Estimates from a network trained on simulations for known or invented materials (not calculations):

K2Sr2MoP2O11 (C2/c); ML-r2SCAN+U; Poisson ratio 0.287